Estimates, from a fitted model

For each compound: ML-estimated average atomic volume [Å^3]; ML-estimated linear thermal expansivity [10⁻⁶ K⁻¹]; ML-estimated highest phonon frequency [THz]; ML-estimated Vickers hardness [GPa]; ML-estimated bulk modulus B [GPa]
Cs5NdP3: 38.4, 28.8, 8.63, 1.38, 19.1
Ag2SiSe2.9S0.1: 24.0, 10.2, 14.4, 1.54, 45.8
TbAl2C2: 13.09, 8.4, 20.0, 10.4, 146
Ba2LaTaPd2Se8: 26.0, 13.8, 7.98, 2.50, 48.3
CdPRuC8O8: 16.99, 9.4, 64.7, 3.83, 31.8
La8Tl3: 32.9, 11.5, 3.44, 1.07, 39.7
K0.5Cs0.5F: 22.5, 32.9, 5.78, 0.401, 28.5
CdH5C3BrO4: 11.72, 24.6, 96.9, 1.33, 18.2
Si5H7O6Bi11: 20.5, 16.8, 53.4, 2.32, 31.8
CsCdAs: 32.0, 23.7, 5.12, 1.66, 23.7
Ce3Si2HS8: 21.7, 12.4, 28.7, 3.36, 56
BH7ZrN: 8.64, 20.7, 88.5, 2.61, 33.8
B2Ni: 7.75, 8.6, 25.8, 19.1, 241
H4PtBr2N2: 14.65, 29.0, 82.2, 1.20, 18.5
NaCd5H5S3N3Cl: 16.47, 15.9, 57.1, 1.59, 41.4
DyZnC6S6O4: 21.2, 12.0, 53.4, 2.41, 19.6